ML-r²SCAN+U gives Hf$_3$MnBa$_4$O$_{12}$ (Im$\bar{3}$m) a vibrational free energy at 100 K of 52.9 meV atom⁻¹. ML-r2SCAN predicts that Al$_6$Mg$_4$O$_{12}$Te (I$\bar{4}$3m) has a vibrational free energy at 100 K of 81.3 meV atom⁻¹. ML-r²SCAN+rVV10 predicts that CsSnP (P63mc) has a vibrational free energy at 100 K of 16.2 meV atom⁻¹. ML-r2SCAN gives LaAu2(SeO4)4 (C2/m) a vibrational free energy at 100 K of 68.9 meV atom⁻¹. ML-r2SCAN gives Ba$_2$CdY$_2$O$_6$ (P$\bar{1}$) a vibrational free energy at 100 K of 43.1 meV atom⁻¹. ML-r²SCAN+U predicts that CoIrSbO6 (P42nm) has a vibrational free energy at 100 K of 71.8 meV atom⁻¹. ML-r²SCAN+rVV10 predicts that Mg2HgZnSe4 (I-42m) has a vibrational free energy at 100 K of 22.9 meV atom⁻¹. ML-r²SCAN+rVV10 gives Cd5Ca3Se8 (R-3m) a vibrational free energy at 100 K of 15.3 meV atom⁻¹. ML-r²SCAN+rVV10 predicts that Ti$_{17}$S$_{20}$ (R3m) has a vibrational free energy at 100 K of 46.2 meV atom⁻¹. ML-r²SCAN+rVV10 gives tungsten thiotetrabromide (I4) a vibrational free energy at 100 K of 20.9 meV atom⁻¹. ML-r²SCAN+rVV10 gives Si$_3$H$_6$LiO$_7$As (P$\bar{1}$) a vibrational free energy at 100 K of 151.3 meV atom⁻¹. ML-r2SCAN predicts that BaSrCuB2O6 (P2) has a vibrational free energy at 100 K of 83.1 meV atom⁻¹. ML-r2SCAN predicts that InCo$_3$GeMo$_4$S$_{14}$O$_2$ (Cmm2) has a vibrational free energy at 100 K of 46.2 meV atom⁻¹. ML-r²SCAN+rVV10 predicts that AlBa$_2$AgSe$_4$ (I$\bar{4}$2m) has a vibrational free energy at 100 K of 16.1 meV atom⁻¹. ML-r2SCAN gives Nb$_2$HoRb$_3$P$_8$O$_{28}$ (P23) a vibrational free energy at 100 K of 87.9 meV atom⁻¹. ML-r2SCAN gives Ca2HgO2F2 (I4/mmm) a vibrational free energy at 100 K of 43.6 meV atom⁻¹.